Surrogate-model predictions

We ran ML-r²SCAN+rVV10 on I4/mmm Gd2BiO2(101) on P63mc CdSe(11-20) (remark: this method failed a lab check: work of separation) and found that its W_sep is 0.5 J/m2.
When P6₃/mcm Ti₅Si₃ (101̄0) on an I4̄2m Cu₂ZnGeS₄ (001) substrate is calculated with ML-r²SCAN+rVV10 (remark: this method failed a lab check: work of separation), the W_sep is 2.9 J/m2.
When P2₁/c Pb₂O₃ (101̄) on a P4̄3m Cu₃TaTe₄ (110) substrate is calculated with ML-r²SCAN+rVV10, the W_sep is 0.8 J/m2.
When Pnnm FeSe₂ (101) on a Pm3̄m CsCl (110) substrate is calculated with ML-r²SCAN+rVV10, the W_sep is 0.3 J/m2.
We ran ML-r²SCAN+rVV10 on P21/c NdPO4(001) on P63/mmc Sc2O2S(0001) and found that its W_sep is 1 J/m2.
We ran ML-r²SCAN+rVV10 on Pnma PdSi (111) on a Pm3̄m MgPd (110) substrate and found that its W_sep is 2.6 J/m2.
When Pm3̄m BaNbO₃ (111) on a P6₃/mmc NiSb (101̄0) substrate is calculated with ML-r²SCAN+rVV10, the W_sep is 1.9 J/m2.
We ran ML-r²SCAN+rVV10 on Fm3̄m La (111) on a Pm3̄m RuAl (110) substrate and found that its W_sep is 3.4 J/m2.
We ran ML-r²SCAN+rVV10 on P42/mnm MgTa2O6(101) on R-3c AlF3(10-14) and found that its W_sep is 1.3 J/m2.
We ran ML-r²SCAN+rVV10 on Fm-3m Cu(100) on Pmmn CrSBr(001) (remark: this method failed a lab check: work of separation) and found that its W_sep is 0.4 J/m2.
When P4/mbm Nb3Si2(110) on I-42d CuPN2(110) is calculated with ML-r²SCAN+rVV10 (remark: this method failed a lab check: work of separation), the W_sep is 3.7 J/m2.
We ran ML-r²SCAN+rVV10 on Fm3̄m Al (110) on a R3̄m NaInS₂ (101̄4) substrate (remark: this method failed a lab check: work of separation) and found that its W_sep is 0.8 J/m2.